# Neural-network predictions for materials that may not exist (not first-principles results)

We ran ML-r2SCAN on an IrHf₃(001) slab (I4̄2m) and found that its E_ads(N) from r2SCAN is -3.3 eV.
When an InAg₃(001) slab (Pmmn) is calculated with ML-RPBE, the N adsorption energy (RPBE) is 2.1 eV.
We ran an ML model of the study of adsorption in HSE06+D4 (starting from r2SCAN's structures) on the (100) surface of InAsTe3 (P21/m) and found that its adsorption energy of nitrogen from HSE06 with the D4 dispersion correction is 2.1 eV.
We ran ML-r2SCAN on a Rh₂Y₅Se₂(100) slab (Cmce) and found that its E_ads(O) from r2SCAN is -2.7 eV.